# Approximate values from a learned model for materials that may not exist (not calculations)

crystal  symmetry  method  valence-band separation Ev1 − Ev2 [eV]
RbBiTe2  R-3m  ML-r2SCAN+rVV10  0.09
TlGaS3  Cmc21  ML-r2SCAN+rVV10  0.02
B18H14O3  P-1  ML-r2SCAN+rVV10  0.01
elpasolite NaRb2InF6  -  ML-r²SCAN  0.00
Rb2CrHCl6  #8  ML-r2SCAN+rVV10  0.08
Cs3O(PF6)  #12  ML-r2SCAN+rVV10  0.01
Ba4YSbO8  #187  ML-r²SCAN  0.00
VCl5  C2/m  ML-r2SCAN+rVV10  0.03
BeI2  #164  ML-r2SCAN+rVV10  0.00
Na5GeP3  P21/c  ML-r²SCAN  0.00
Y2SiO4S  Pbcm  ML-r²SCAN  0.00
Rb3Sc3Ta3Nb6BiO30  #2  ML-r2SCAN+rVV10  0.01
orthorhombic TaBiO4  -  ML-r²SCAN  0.00
InRhS3  #1  ML-r2SCAN+rVV10  0.26
Cs2Be3S4  #72  ML-r²SCAN  0.01
hexagonal Pr(OH)3  -  ML-r²SCAN  0.62
RbCO3  #14  ML-r²SCAN  0.00
Ca3H3N7O3  P-1  ML-r2SCAN+rVV10  0.03
(NO)(PF6)  #123  ML-r2SCAN+rVV10  0.00
N22H42  #2  ML-r2SCAN+rVV10  0.02
Cs2NbO2F9  #4  ML-r²SCAN  0.00
Ba3Sr2GeC4O3F12  R32  ML-r²SCAN  0.08
K2Fe2Sb2O7  P-3m1  ML-r²SCAN  0.01
YLaO4  #98  ML-r²SCAN  0.04